Estimated by a model fitted to DFT

ML-predicted r2SCAN+rVV10 gives Fm-3m Al(110) on P63/mmc Lu(0001) a work of separation per unit area of 2.78 J m-2.
ML-predicted r2SCAN+rVV10 gives the Cu(110)/FeRh(100) interface a work of separation per unit area of 3.48 J m-2.
ML-predicted r2SCAN+rVV10 predicts that the ZrH₂(101)/YPt₃(110) interface has a work of separation per unit area of 3.68 J m-2.
ML-predicted r2SCAN+rVV10 predicts that P63/mmc Zr2N2S(0001) on Cmc21 Ag2GeS3(100) has a work of separation per unit area of 0.55 J m-2.